Estimated by a model fitted to DFT

[ML-estimated DFT-r2SCAN] ordered ferroelectric HZO, Au diffusing interstitially, q=+2: migration barrier = 1.66 eV
[surrogate DFT-r2SCAN] Sc2O3 [Ia-3], Y migration by the interstitial mechanism, bixbyite, charge +3: migration barrier = 2.08 eV
[ML-estimated DFT-HSE06] rhombohedral yttrium oxyfluoride, B–vacancy pair moving on the Y sublattice, q=-3: migration barrier = 2.39 eV
[ML-predicted DFT-r2SCAN] corundum alumina, Co diffusing interstitially, q=0: migration barrier = 1.77 eV
[estimated DFT-r2SCAN] zinc-blende boron arsenide, Ru diffusing interstitially, q=0: migration barrier = 1.82 eV
[ML-predicted DFT-r2SCAN] SiC [P63mc], Bi migration by the vacancy mechanism, 4H, on Si's site, paired with a vacancy of Si, charge -1: migration barrier = 4.12 eV
[ML-estimated DFT-r2SCAN] β-gallium oxide, Cr diffusing interstitially, q=0: migration barrier = 0.3 eV
[ML-estimated DFT-HSE06] ZrO2 [P42/nmc], Nb migration by the interstitial mechanism, tetragonal, charge +5: migration barrier = 2.84 eV
[surrogate DFT-HSE06] tetragonal tin monoxide, Br diffusing interstitially, q=+1: migration barrier = 0.86 eV
[ML-estimated DFT-r2SCAN] fluorite-type calcium fluoride, Pt diffusing interstitially, q=+2: migration barrier = 2 eV
[ML-estimated DFT-r2SCAN] rock-salt tantalum carbide, Zr–vacancy pair moving on the Ta sublattice: migration barrier = 5.07 eV
[estimated DFT-r2SCAN] Si [Fd-3m], N migration by the vacancy mechanism, diamond-cubic, on Si's site, paired with a vacancy of Si, charge +2: migration barrier = 2.77 eV